Properties predicted by machine learning for real and hypothetical materials:

We ran ML-r²SCAN+rVV10 on Ca2Cu2In (P4/mbm, No. 127) and found that its electronic density of states at the Fermi level N(EF) is 0.509 per eV per atom.

We ran ML-r²SCAN on YPd6Sn4 (P-6m2, No. 187) and found that its solar absorptance αs (opaque) is 42.0 %.

We ran ML-r²SCAN on LaAl2VGa9Ag4Ir2 (P4mm) and found that its atomization energy per atom is 3.80 eV/atom.

We ran ML-HSE on the (111) facet of ScRhSe (F-43m, No. 216) (from the bulk band edges) and found that its CBM depth below vacuum is 3.56 eV.

When Ba2MgMo3WO15 (P-1, No. 2) is calculated with ML-r²SCAN, the width of the largest phonon bandgap is 188 cm^-1.

When CuAg4 (C2/m, No. 12) is calculated with ML-r²SCAN+rVV10, the magnetization M is 0.000 μ_B/atom.

When CsMgVSe4 (Cc) is calculated with ML-r²SCAN+rVV10, the D_calc is 3.87 g/cc.

When Fe2MnSnSe3Sb (Cm, No. 8) is calculated with ML-r²SCAN, the mean sound speed is 1.97 km s⁻¹.

We ran ML-r²SCAN on La3Ru2Si4 (C2/m, No. 12) and found that its root-mean-square Fermi velocity is 3.20 ×10⁵ m/s.

We ran ML-r²SCAN on Na3Ba3GaP4 (P63mc) and found that its phonon contribution to the Helmholtz free energy (T = 100 K) is 22.0 meV atom⁻¹.

We ran ML-r²SCAN+rVV10 with HSE06 band edges on a cubic cesium lead chloride (100)/cubic silicon(100) heterostructure and found that its Ec(CsPbCl3) - Ec(Si) is 0.11 eV.

We ran ML-r²SCAN on Na3Ca3Zn2Cu (R3m, No. 160) and found that its Young's modulus E is 20.5 GPa.